Estimated by a model fitted to DFT

* zinc-blende InP, La-on-In substitution immediately neighbouring substitutional Ti on the In site: ML-estimated HSE06 E_B (neutral) 0.09 eV
* w-AlN, Si_N-V_Al pair: ML-predicted HSE06 stabilization energy of the pair in Si_N(0) + v_Al(-1) → Si_N–v_Al(-1) 4.35 eV
* molybdenite (MoS2) (space group P63/mmc), complex of an interstitial Cu atom and Li occupying one Mo site at nearest-neighbour separation: ML-predicted HSE06 binding energy, neutral complex from neutral partners 2.18 eV
* hexagonal GaN, K on the Ga sublattice directly beside the Ga_i defect: ML-predicted HSE06 complex binding energy with E_F at the conduction band's bottom 1.9 eV
* α-Al2O3 (space group R-3c), Fe_Al substitution next to an extra, interstitial carbon atom: ML-estimated HSE06 binding energy for E_F pinned at mid-gap 1.38 eV
* bixbyite In2O3 (space group Ia-3), one Nb atom in place of a host In atom immediately neighbouring one Hf atom in place of a host In atom: surrogate HSE06 binding energy for E_F pinned at mid-gap -0.57 eV
* β-Ga2O3, Cl_i-Li_i pair: ML-estimated HSE06 defect-pair binding energy for Cl_i(+1) + Li_i(+1) → Cl_i–Li_i(+2) -0.08 eV
* polar orthorhombic HfO2, extra Li atom between lattice sites as a nearest neighbour of a single Be interstitial: ML-predicted HSE06 neutral-state association energy 0.53 eV
* diamond, nearest-neighbor pair of a Cu interstitial and interstitial Be: ML-predicted HSE06 binding energy in the neutral charge state 1.7 eV
* hexagonal La2O3 (space group P-3m1), C_La-Ga_La complex: ML-estimated HSE06 binding energy (positive if they attract) (C_La(+1) + Ga_La(0) → C_La–Ga_La(+1)) 0.64 eV
* rutile SnO2, Sb on Sn's site next to interstitial Co: ML-predicted HSE06 defect-pair binding energy for Sb_Sn(+1) + Co_i(+1) → Sb_Sn–Co_i(+2) -0.42 eV
* monoclinic ZrO2 (space group P21/c), Re occupying one Zr site with interstitial F as its nearest neighbour: ML-estimated HSE06 complex binding energy, Re_Zr(-1) + F_i(-1) → Re_Zr–F_i(-2) -0.03 eV